Q: What does ML-DFT (r2SCAN) give for a Pd3Mg gate on a-SiO2 (remark: a learned potential made the glass)?
A: The unrelaxed work of separation is 0.93 J/m².

Task: estimate the ML-DFT (r2SCAN) result for a TiV gate on a-HfO2, interfacial oxygen 7 nm⁻² (remark: a learned potential made the glass).
Answer: unrelaxed work of separation 3.33 J/m²

Q: What does ML-DFT (r2SCAN) give for a Pd3Ni gate on a-Al2O3 (remark: a learned potential made the glass)?
A: The unrelaxed work of separation is 1.22 J/m².

Task: estimate the ML-DFT (r2SCAN) result for a TcTi gate on a-HfO2 (remark: a learned potential made the glass).
Answer: unrelaxed work of separation 3.31 J/m²